ML-r²SCAN predicts that the AlVO4 (10-12) surface (P3221) has an ionization energy of 7.9 eV.
ML-r²SCAN gives the Ca4Hf3As8O22 (100) surface (P21/c) an ionization energy of 6.0 eV.
ML-r2SCAN+rVV10 gives the SO2 (210) surface (P42/mbc) an ionization energy of 8.0 eV.
ML-r2SCAN+rVV10 gives the NiHfI6 (0001) surface (P-31c) an ionization energy of 6.2 eV.
ML-r²SCAN gives the (010) surface of AlTaO4 (Cmmm) an ionization energy of 7.5 eV.
ML-r²SCAN predicts that the (001) surface of MgSr2Ca2Ge2N6 (C2/m) has an ionization energy of 2.9 eV.
ML-r²SCAN predicts that the LiBe2InTe4 (110) surface (Pmn21) has an ionization energy of 5.6 eV.
ML-r²SCAN gives the MnTaO3 (10-11) surface (P-31m) an ionization energy of 4.1 eV.
ML-r²SCAN predicts that the RhAl2F9 (0001) surface (P-3m1) has an ionization energy of 8.6 eV.
ML-r²SCAN predicts that the (210) surface of CsMgI3 (Pnma) has an ionization energy of 6.0 eV.
ML-r²SCAN predicts that the (010) surface of KMg2AlS4 (Pc) has an ionization energy of 5.6 eV.
ML-r2SCAN+rVV10 predicts that the MnSnI4 (010) surface (C2/m) has an ionization energy of 5.8 eV.
ML-r²SCAN predicts that the DyBrF2 (01-12) surface (R-3m) (remark: 4f levels left out) has an ionization energy of 7.6 eV.
ML-r²SCAN predicts that the Sr4NCl5 (010) surface (Cmmm) has an ionization energy of 4.3 eV.
ML-r²SCAN gives the MnTeO3 (001) surface (Pnma) an ionization energy of 5.0 eV.
ML-r2SCAN+rVV10 predicts that the Dy3NSe3 (10-11) surface (P-3) (remark: 4f levels left out) has an ionization energy of 5.4 eV.
ML-r2SCAN+U predicts that the (11-1) surface of FeVO4 (P21/c) has an ionization energy of 7.8 eV.
ML-r²SCAN gives the (001) surface of CaMgGa4Ge2As8 (I-42m) an ionization energy of 4.7 eV.
ML-r²SCAN gives the Na3Au5S4 (10-11) surface (R-3m) an ionization energy of 4.6 eV.
ML-r²SCAN predicts that the Rb2CaH4 (001) surface (I4/mmm) has an ionization energy of 4.2 eV.
ML-r²SCAN gives the (021) surface of Ca2BN2H (Pnma) an ionization energy of 4.3 eV.
ML-r2SCAN+rVV10 gives the (010) surface of SrAlON (Pca21) an ionization energy of 2.2 eV.
ML-r²SCAN gives the KInSe2 (110) surface (Pm-3m) an ionization energy of 4.0 eV.
ML-r2SCAN+rVV10 gives the InSnI4 (001) surface (Pnna) an ionization energy of 6.0 eV.
ML-r2SCAN+rVV10 predicts that the K2AuAs (110) surface (Cmcm) has an ionization energy of 2.2 eV.
ML-r2SCAN+U gives the YV3O8 (101) surface (C2/m) an ionization energy of 6.0 eV.
ML-r2SCAN+U predicts that the BeMn(AsO4)2 (11-2) surface (C2/m) has an ionization energy of 8.1 eV.
ML-r²SCAN predicts that the CsH2AsO3 (010) surface (P21/c) has an ionization energy of 6.2 eV.
ML-r2SCAN+U+rVV10 predicts that the Ca3MnBr8 (02-21) surface (R-3m) has an ionization energy of 6.8 eV.
ML-r²SCAN predicts that the Ce2O2Se (103) surface (I4/mmm) has an ionization energy of 2.6 eV.
ML-r²SCAN predicts that the (100) surface of Zn2BeS3 (Imm2) has an ionization energy of 6.5 eV.
ML-r²SCAN gives the CsBSBr2 (101) surface (Immm) an ionization energy of 6.0 eV.